AuEuHg2 (R3m, No. 160), neutral missing mercury atom (v_Hg), in the mercury-rich limit
functional: ML-r2SCAN meta-GGA
formation energy: 0.63 eV

BaIr2S4 (Fd-3m), neutral Ba vacancy, Ba-rich
functional: ML-r2SCAN meta-GGA
formation energy: 4.53 eV

SmAgGa2 (Cmcm), neutral Sm vacancy, Sm-rich
functional: ML-r2SCAN meta-GGA
formation energy: 3.51 eV

GaHf2Ni17Sc12Sn8 (R-3m, No. 166), neutral missing nickel atom (v_Ni), in the nickel-rich limit
functional: ML-r2SCAN meta-GGA
formation energy: 0.12 eV

Cu4InP10 (R3m, No. 160), neutral missing copper atom (v_Cu), in the copper-rich limit
functional: ML-r2SCAN meta-GGA
formation energy: 1.36 eV

Ga3Se4 (Fd-3m, No. 227), neutral missing gallium atom (v_Ga), in the gallium-rich limit
functional: ML-r2SCAN+rVV10
formation energy: -0.76 eV

CuGe8N16S7 (P1, No. 1), neutral missing nitrogen atom (v_N), in the nitrogen-rich limit
functional: ML-r2SCAN meta-GGA
formation energy: 0.28 eV

InSnY (F-43m, No. 216), neutral missing tin atom (v_Sn), in the tin-rich limit
functional: ML-r2SCAN meta-GGA
formation energy: 1.38 eV

C7H18N2 (Cmc2_1, No. 36), neutral missing nitrogen atom (v_N), in the nitrogen-rich limit
functional: ML-r2SCAN meta-GGA
formation energy: 2.34 eV

BiCa2In8 (P4/mmm, No. 123), neutral missing calcium atom (v_Ca), in the calcium-rich limit
functional: ML-r2SCAN+rVV10
formation energy: 2.20 eV

hafnium indium carbide (Cmcm, No. 63), neutral missing carbon atom (v_C), in the carbon-rich limit
functional: ML-r2SCAN meta-GGA
formation energy: 3.15 eV

barium metasilicate (P6_3/mmc, No. 194), neutral missing oxygen atom (v_O), in the oxygen-rich limit
functional: ML-r2SCAN meta-GGA
formation energy: 6.01 eV

In2O6W (P4_2/mnm, No. 136), neutral missing indium atom (v_In), in the indium-rich limit
functional: ML-r2SCAN meta-GGA
formation energy: 8.59 eV

CdNa4P2 (P-43m, No. 215), neutral missing sodium atom (v_Na), in the sodium-rich limit
functional: ML-r2SCAN meta-GGA
formation energy: 1.45 eV

BeO4Zn3 (P3, No. 143), neutral missing zinc atom (v_Zn), in the zinc-rich limit
functional: ML-r2SCAN meta-GGA
formation energy: 5.90 eV

Sm6Mg4Ge5Pb3O29 (C2), neutral O vacancy, O-rich
functional: ML-r2SCAN meta-GGA
formation energy: 1.90 eV

Re3Sb6Zr (P6_3/mcm, No. 193), neutral missing antimony atom (v_Sb), in the antimony-rich limit
functional: ML-r2SCAN meta-GGA
formation energy: 2.29 eV

SrZn5 (P6/mmm, No. 191), neutral missing strontium atom (v_Sr), in the strontium-rich limit
functional: ML-r2SCAN meta-GGA
formation energy: 2.46 eV

HgInLiS6Zn3 (P1, No. 1), neutral missing sulfur atom (v_S), in the sulfur-rich limit
functional: ML-r2SCAN+rVV10
formation energy: 2.15 eV

Cu4GaP2Sc (P4/nmm, No. 129), neutral missing gallium atom (v_Ga), in the gallium-rich limit
functional: ML-r2SCAN meta-GGA
formation energy: 0.36 eV

BCdInO4 (Pnma, No. 62), neutral missing oxygen atom (v_O), in the oxygen-rich limit
functional: ML-DFT (PBEsol)
formation energy: 4.34 eV

AlF8Sb (Cmcm, No. 63), neutral missing aluminum atom (v_Al), in the aluminum-rich limit
functional: ML-r2SCAN+rVV10
formation energy: 16.49 eV

Co2Na2O6W (P1, No. 1), neutral missing sodium atom (v_Na), in the sodium-rich limit
functional: ML-r2SCAN meta-GGA
formation energy: 2.82 eV

Y6Zr3SiGe2O21 (Pna21), neutral Y vacancy, Y-rich
functional: ML-r2SCAN meta-GGA
formation energy: 13.83 eV

Pd3Pt2Tb (Cmmm, No. 65), neutral missing palladium atom (v_Pd), in the palladium-rich limit
functional: ML-r2SCAN meta-GGA
formation energy: 1.10 eV

Na2BeSiO4 (P21/c), neutral O vacancy, O-rich
functional: ML-r2SCAN meta-GGA
formation energy: 6.28 eV

La2NF2 (P-3m1), neutral N vacancy, N-rich
functional: ML-r2SCAN+rVV10
formation energy: 4.64 eV

B7InO12 (P-1, No. 2), neutral missing oxygen atom (v_O), in the oxygen-rich limit
functional: ML-r2SCAN meta-GGA
formation energy: 5.25 eV

Li2N4PuU (I-4m2, No. 119), neutral missing lithium atom (v_Li), in the lithium-rich limit
functional: ML-r2SCAN meta-GGA
formation energy: 2.29 eV

La3Mg3Sn14 (P4/mbm, No. 127), neutral missing magnesium atom (v_Mg), in the magnesium-rich limit
functional: ML-r2SCAN meta-GGA
formation energy: 0.75 eV

Nb2O6Ru (P4_2/mnm, No. 136), neutral missing oxygen atom (v_O), in the oxygen-rich limit
functional: ML-r2SCAN meta-GGA
formation energy: 4.79 eV

CdSn35N36 (P3m1), neutral N vacancy, N-rich
functional: ML-r2SCAN meta-GGA
formation energy: 0.05 eV